# ML estimates for real and hypothetical materials (not calculations)

We ran ML-r²SCAN on InGaP<sub>2</sub>(001) with a LaB<sub>6</sub> overlayer and found that its interface energy is 0.77 J/m2.
We ran ML-r²SCAN on IrSn2 on 3C-SiC(001) and found that its interface energy is 1.51 J/m2.
When Ca5Ag3 on AlN(0001) is calculated with ML-r²SCAN, the interface energy is 1.40 J/m2.
We ran ML-r²SCAN on diamond(110) with a TaS<sub>2</sub> overlayer and found that its interface energy is 3.90 J/m2.
When InP(110) with a VRh<sub>3</sub> overlayer is calculated with ML-r²SCAN, the interface energy is 0.14 J/m2.
We ran ML-r²SCAN on Si(001) with a RhIn overlayer, with La segregation and found that its interface energy is -0.30 J/m2.
When GaSb(001) with a Sn<sub>4</sub>As<sub>3</sub> overlayer is calculated with ML-r²SCAN, the interface energy is 0.40 J/m2.
When Ga<sub>2</sub>AsSb(110) with an YAu overlayer is calculated with ML-r²SCAN, the interface energy is -0.34 J/m2.